Properties predicted by machine learning for real and hypothetical materials (not first-principles results).

Co₂Na (space group Pm3̄m, no. 221) by ML-r2SCAN meta-GGA → N(EF) 0.71 per eV per atom